Estimated by a model fitted to DFT

P63/mcm Sc5Si3(10-10) on Fm-3m Ag(111) was studied in surrogate r2SCAN+rVV10, where its work of separation per unit area equals 2.35 J/m².
Within surrogate r2SCAN+rVV10, SnSe(010) (Cmcm) covered by CuInTe₂(001) (I-42d) is found to have a work of separation per unit area of 0.3 J/m².
Within surrogate r2SCAN+rVV10, Pm-3m TbZn(100) on I41md NbP(001) is found to have a work of separation per unit area of 3.55 J/m².
P63/mmc Lu(0001) on C2/m Nb6C5(11-1) was studied in surrogate r2SCAN+rVV10, where its work of separation per unit area equals 3.96 J/m².
Within surrogate r2SCAN+rVV10, CdZnTe₂(100) (P-4m2) [zincblende (110)] covered by Cu(110) (Fm-3m) (remark: this method failed a lab check: work of separation) is found to have a work of separation per unit area of 1.56 J/m².
Within surrogate r2SCAN+rVV10, Pnma CaZrO3(100) on R-3m SrCN2(01-12) is found to have a work of separation per unit area of 1.32 J/m².
Within surrogate r2SCAN+rVV10, Be(0001) on HfO2(001) (tetragonal zirconia structure) (remark: this method failed a lab check: a work of adhesion's change between two substrates) is found to have an interface separation energy of 0.86 J/m².
AlP(110) (F-43m) covered by Cr₃C₂(100) (Pnma) was studied in surrogate r2SCAN+rVV10 (remark: this method failed a lab check: work of separation), where its work of separation per unit area equals 2.74 J/m².
Within surrogate r2SCAN+rVV10, Al(111) on N-ended TaN(0001) (tungsten carbide structure) (remark: this method has passed no lab check, and failed one on pairs that react) is found to have an interface separation energy of 4.31 J/m².
P4/nmm LaCuOSe(101) on C2/m As2Te3(100) was studied in surrogate r2SCAN+rVV10, where its work of separation per unit area equals 0.64 J/m².
Within surrogate r2SCAN+rVV10, Ba₂OTe(001) (P4/nmm) covered by VNi₃(001) (I4/mmm) (remark: this method failed a lab check: work of separation) is found to have a work of separation per unit area of 1.11 J/m².
Within surrogate r2SCAN+rVV10, P6322 BaAl2O4(0001) on P-3m1 CaI2(0001) is found to have a work of separation per unit area of 0.24 J/m².
ZnTiO₃(10-14) (R-3) covered by MnIr(112) (P4/mmm) was studied in surrogate r2SCAN+rVV10 (remark: this method failed a lab check: work of separation), where its work of separation per unit area equals 1.85 J/m².
Within surrogate r2SCAN+rVV10, C2/m As2Te3(001) on Pnma YCuS2(101) is found to have a work of separation per unit area of 0.59 J/m².
Pnma NiSi(111) on Fm-3m YSb(100) was studied in surrogate r2SCAN+rVV10, where its work of separation per unit area equals 2.01 J/m².
F-43m ErNiSb(110) on Fm-3m Li2S(110) was studied in surrogate r2SCAN+rVV10, where its work of separation per unit area equals 0.83 J/m².
ScPt₃(100) (Pm-3m) covered by Y₂BiO₂(001) (I4/mmm) was studied in surrogate r2SCAN+rVV10, where its work of separation per unit area equals 3.63 J/m².
Within surrogate r2SCAN+rVV10, Pr₂O₂S(01-11) (P-3m1) covered by CaZnF₄(101) (I4₁/a) is found to have a work of separation per unit area of 1.11 J/m².
Al(100) (Fm-3m) covered by NbRh₃(100) (Pm-3m) was studied in surrogate r2SCAN+rVV10, where its work of separation per unit area equals 5.99 J/m².
Within surrogate r2SCAN+rVV10, SrMg₂N₂(0001) (P-3m1) covered by NiSi(111) (Pnma) (remark: this method failed a lab check: work of separation) is found to have a work of separation per unit area of 2.07 J/m².
Li₂Te(110) (Fm-3m) covered by LaMg₃(111) (Fm-3m) was studied in surrogate r2SCAN+rVV10 (remark: this method failed a lab check: work of separation), where its work of separation per unit area equals 0.74 J/m².
Within surrogate r2SCAN+rVV10, Sc₅Si₃(0001) (P6₃/mcm) covered by Nb(111) (Im-3m) is found to have a work of separation per unit area of 3.85 J/m².
Immm Nb3B4(001) on P63/mmc Sm(0001) was studied in surrogate r2SCAN+rVV10, where its work of separation per unit area equals 3.24 J/m².
Within surrogate r2SCAN+rVV10, TaSe₃(001) (P2₁/m) covered by NbPd₃(101) (I4/mmm) is found to have a work of separation per unit area of 2.53 J/m².